Surrogate-model predictions for real and hypothetical materials (not calculations)

We ran ML-r²SCAN on Sr2Ag2TeSF2 (Pmma) and found that its electronic permittivity by r2SCAN is 5.23.

We ran ML-r²SCAN on Ti8Cu3Zn (C2) and found that its formation energy is -0.09 eV per atom.